Estimates from a network trained on simulations for known or invented materials.

## Th₅RuPt₄ [I4/m, No. 87]
ML-r2SCAN+rVV10 results
estimated E_g: 0.00 eV